Estimated by a model fitted to DFT

Calculations on hexagonal Tc (0001) with a monoclinic Pt3Si (110) overlayer with surrogate r2SCAN+rVV10 yield a work of separation of 4.69 J/m².
Calculations on R-3 Ba2BiSbO6(11-20) on Fddd SrN6(011) with surrogate r2SCAN+rVV10 yield a work of separation of 0.56 J/m².
Calculations on tetragonal PbTiO3 (100) with a cubic CdS (110) overlayer with surrogate r2SCAN+rVV10 yield a work of separation of 0.77 J/m².
Calculations on cubic Li2Te (111) with a tetragonal Si3Ge (110) [diamond structure (100)] overlayer with surrogate r2SCAN+rVV10 yield a work of separation of 0.64 J/m².
With surrogate r2SCAN+rVV10, we obtain for P63/mmc Zn(0001) on P63/mmc Tm(0001) a work of separation of 2.57 J/m².
Calculations on rock-salt MgO (100) with a PbFCl-type BaHBr (001) overlayer with surrogate r2SCAN+rVV10 yield a work of separation of 0.27 J/m².
Calculations on Pna21 ZnGeN2(010) on Cmce BaSiN2(010) with surrogate r2SCAN+rVV10 yield a work of separation of 0.66 J/m².
With surrogate r2SCAN+rVV10, we obtain for tetragonal Mo5Ge3 (110) with a hexagonal Sc5Ge3 (10-10) overlayer a work of separation of 3.23 J/m².
With surrogate r2SCAN+rVV10, we obtain for P4/nmm PrOCl(001) on I-42d AgGaS2(101) a work of separation of 0.27 J/m².
Calculations on hexagonal SrAg5 (0001) with a trigonal Ti3O (0001) overlayer with surrogate r2SCAN+rVV10 yield a work of separation of 3.09 J/m².
With surrogate r2SCAN+rVV10, we obtain for cubic NbO (100) with a cubic TaN (100) overlayer a work of separation of 4.11 J/m².
With surrogate r2SCAN+rVV10, we obtain for orthorhombic FeAl6 (111) with a rhombohedral As (0001) overlayer a work of separation of 0.94 J/m².
With surrogate r2SCAN+rVV10, we obtain for cubic Li2S (110) with a cubic Rb2S (110) overlayer a work of separation of 0.52 J/m².
Calculations on F-43m BeS(100) on Imm2 SrSi6N8(100) with surrogate r2SCAN+rVV10 yield a work of separation of 2.76 J/m².
With surrogate r2SCAN+rVV10, we obtain for hexagonal WN (10-10) with a hexagonal C (0001) overlayer a work of separation of 0.66 J/m².
Calculations on Pnnm CuSe2(010) on P21/c MoO2(10-1) with surrogate r2SCAN+rVV10 yield a work of separation of 0.87 J/m².
Calculations on hexagonal Ti (0001) with a monoclinic NbSb2 (001) overlayer with surrogate r2SCAN+rVV10 yield a work of separation of 3.74 J/m².
Calculations on tetragonal TiSb2 (112) with a cubic YMg (111) overlayer with surrogate r2SCAN+rVV10 yield a work of separation of 2.61 J/m².
With surrogate r2SCAN+rVV10, we obtain for K (110) on a MoN (0001) substrate (remark: this method has passed no lab check, and failed one on pairs that react) a work of separation of 1.56 J/m².
Calculations on Im-3m W(111) on I41/a BaAu2O4(110) with surrogate r2SCAN+rVV10 (remark: this method failed a lab check: work of separation) yield a work of separation of 3.16 J/m².
With surrogate r2SCAN+rVV10, we obtain for zinc-blende AlSb (100) with a hexagonal AlB2 (10-11) overlayer (remark: this method failed a lab check: work of separation) a work of separation of 1.41 J/m².
With surrogate r2SCAN+rVV10, we obtain for orthorhombic Pd3S (001) with a cubic CoSi (110) overlayer a work of separation of 3.12 J/m².
Calculations on Sc (0001) on a Ta-terminated TaB2 (0001) substrate with surrogate r2SCAN+rVV10 (remark: this method has passed no lab check, and failed one on pairs that react) yield a work of separation of 3.7 J/m².
Calculations on orthorhombic Cu3Ge (100) with a hexagonal Ta5N6 (0001) overlayer with surrogate r2SCAN+rVV10 yield a work of separation of 2.49 J/m².